Surrogate-model predictions

[estimated r2SCAN+rVV10] rhombohedral RbTmS₂(101̄1) covered by tetragonal Co₂B(101) (remark: this method failed a lab check: work of separation): work of separation = 1.1 J m⁻²
[estimated r2SCAN+rVV10] SiC(110) [F4̄3m] covered by monoclinic ZrSe₃(001): work of separation = 0.5 J m⁻²
[estimated r2SCAN+rVV10] cubic Xe(111) covered by wurtz-stannite Cu₂HgSiS₄(010): work of separation = 0.2 J m⁻²
[estimated r2SCAN+rVV10] P-3m1 Ti2O(10-10) on P4/mmm TaRu(111): work of separation = 5 J m⁻²